Estimates, from a fitted model

# ML-estimated Debye temperature [K]; ML-estimated enthalpy of formation from the elements [eV/atom]; ML-estimated melting point [K]; ML-estimated volume per atom [Å³ per atom]
RbCoAs = 184 -0.37 1079 27.0
LaFePO0.92F0.08 = 361 -2.1 1807 16.80
Er6Fe0.96Ni0.04Se2 = 204 -0.9 1598 24.1
CaRuS3 [P-1] = 343 -1.2 1352 18.62
TbIrGe3 = 287 -0.70 1564 18.61
Eu4Cu12AgP12 = 275 -0.56 1262 16.20
Cl3N = 160 0.09 192 25.0
Hf2Ni0.7Sr0.3 = 212 -0.22 1528 21.1